Rough figures, taken from calculations and perturbed at random.

For the segregation energy (from the interior of Ge) of indium substituted for germanium or silicon at the interface of Ge grown on Si(001) (1.69·10¹⁴ at./cm²), approximate DFT (r2SCAN) yields 0.07 eV.
The approximate hybrid DFT (HSE06) prediction for the segregation energy (from the interior of Si0.5Ge0.5) of substitutional C on Ge or Si sites at the Si<sub>0.5</sub>Ge<sub>0.5</sub>/Si(111) interface (1.95·10¹⁴ at./cm²) (remark: the alloy is an ordered stand-in) is -0.17 eV.
If approximate hybrid DFT (HSE06) is used for substitutional N on Ge or Si sites at the Si<sub>0.75</sub>Ge<sub>0.25</sub>/Si(001) interface (1.69·10¹⁴ at./cm²) (remark: another sort of site lies lower; the alloy is an ordered stand-in; a nearly equal site gives another shift), the resulting segregation energy (from the interior of Si0.75Ge0.25) is about -0.01 eV.
Estimated segregation energy (from the interior of Si0.5Ge0.5) for interstitial Br at the Si<sub>0.5</sub>Ge<sub>0.5</sub>/Si(110) interface (1.19·10¹⁴ at./cm²) (remark: another sort of site lies lower; the alloy is an ordered stand-in) (approximate hybrid DFT (HSE06)): -0.02 eV.
As for Be in place of Ge or Si at the interface of Si0.5Ge0.5 on Si(001) (0.84×10¹⁴ per cm²) (remark: the alloy is an ordered stand-in), the segregation energy (from the interior of Si) with approximate DFT (r2SCAN) comes out at -0.52 eV.
For a system consisting of As incorporated on the P sublattice at the In<sub>0.5</sub>Al<sub>0.5</sub>P-on-In<sub>0.5</sub>Ga<sub>0.5</sub>P(001) interface (0.78·10¹⁴ at./cm²), the approximate DFT (r2SCAN) segregation energy (from the interior of In0.5Ga0.5P) is about -0.05 eV.
The approximate DFT (r2SCAN) segregation energy (from the interior of Ge) for indium substituted for germanium or silicon at the interface of Ge grown on Si(110) (1.59·10¹⁴ at./cm²) is 0.0 eV.
Approximate DFT (r2SCAN) | interstitial Cl at the Si<sub>0.75</sub>Ge<sub>0.25</sub>/Si(110) interface (0.6·10¹⁴ at./cm²) (remark: the alloy is an ordered stand-in) | segregation energy (from the interior of Si0.75Ge0.25) | about 0.03 eV
Going by approximate DFT (r2SCAN), the segregation energy (from the interior of GaN) for As incorporated on the N sublattice at the In<sub>0.25</sub>Ga<sub>0.75</sub>N-on-GaN(0001) interface (2.85·10¹⁴ at./cm²) should be about -0.5 eV.
The approximate hybrid DFT (HSE06) number for the segregation energy (from the interior of Si) of Be in place of Ge or Si at the interface of Si0.75Ge0.25 on Si(001) (1.69×10¹⁴ per cm²) (remark: the alloy is an ordered stand-in) is -0.3 eV.
According to approximate DFT (r2SCAN), the segregation energy (from the interior of InP) for the Ge-for-Ga or Ge-for-In substitution at the heterointerface of In<sub>0.5</sub>Ga<sub>0.5</sub>As on (001)-oriented InP (1.43·10¹⁴ at./cm²) equals about -0.1 eV.
For the segregation energy (from the interior of GaAs) of Cd in place of Al or Ga at the interface of Al0.25Ga0.75As on GaAs(001) (1.56×10¹⁴ per cm²), approximate DFT (r2SCAN) yields about -0.02 eV.
Based on approximate hybrid DFT (HSE06), the segregation energy (from the interior of In0.25Ga0.75As) for S incorporated on the As sublattice at the In<sub>0.25</sub>Ga<sub>0.75</sub>As-on-GaAs(001) interface (1.56·10¹⁴ at./cm²) is estimated at about 0.1 eV.
For the Ge-for-Al or Ge-for-Ga substitution at the heterointerface of Al<sub>0.5</sub>Ga<sub>0.5</sub>As on (001)-oriented GaAs (1.56·10¹⁴ at./cm²), approximate DFT (r2SCAN) gives the segregation energy (from the interior of GaAs) as -0.01 eV.
Turning to Bi substituting for Ge or Si at the interface between Si<sub>0.5</sub>Ge<sub>0.5</sub> and the Ge(001) substrate (1.55·10¹⁴ at./cm²) (remark: the alloy is an ordered stand-in), the approximate hybrid DFT (HSE06) segregation energy (from the interior of Si0.5Ge0.5) amounts to -0.02 eV.
Evaluating the segregation energy (from the interior of Si) for interstitial Na at the Ge/Si(001) interface (0.84·10¹⁴ at./cm²) with approximate DFT (r2SCAN) gives about -0.31 eV.
Turning to the In-for-Al or In-for-Ga substitution at the heterointerface of Al<sub>0.5</sub>Ga<sub>0.5</sub>As on (001)-oriented GaAs (0.78·10¹⁴ at./cm²), the approximate DFT (r2SCAN) segregation energy (from the interior of Al0.5Ga0.5As) amounts to 0.0 eV.
With exchange and correlation described by approximate DFT (r2SCAN), the segregation energy (from the interior of GaAs) for the Mg-for-Al or Mg-for-Ga substitution at the heterointerface of Al<sub>0.5</sub>Ga<sub>0.5</sub>As on (001)-oriented GaAs (0.78·10¹⁴ at./cm²) is -0.01 eV.
